Estimates, from a fitted model

For each compound: ML-estimated ε_0; ML-estimated hardness [GPa]; ML-estimated Hill shear modulus [GPa]; ML-estimated thermal conductivity [W/(m K)]
Hf0.31Ti0.69PbO3 is 246, 4.80, 44.8, 1.62
SbF5 is 4.89, 1.45, 14.5, 2.57
Eu5SiI6O4 is 8.9, 2.27, 16.3, 1.24
HfNi2O4 is 11.9, 9.5, 82, 6.4
Ti2La2SiS9 (#12) is 21.8, 3.06, 27.0, 0.84
Sc2CF2 is 16.4, 9.7, 65, 7.5
Be0.4Mg0.6O is 9.2, 10.2, 120, 19.9
LaTa0.93Sb0.07O4 is 35.6, 6.9, 63, 2.02
BiAuI6 is 9.1, 0.62, 6.4, 0.393
La0.41Ca0.59MnO3 is 28.4, 10.0, 91, 5.5
V2ZrBaO8 is 15.9, 4.53, 30.7, 2.71
AgTa0.33Nb0.67O3 (Pbcm) is 339, 5.1, 63, 1.40
Be0.64Cd0.36O is 10.8, 8.3, 75, 7.4
Cu9Ti2B6S22 is 9.8, 3.80, 22.5, 1.74
Sr2NiSi2O7 is 8.4, 6.8, 47.5, 2.69
PbSnTlI5 is 33.6, 0.472, 8.2, 0.297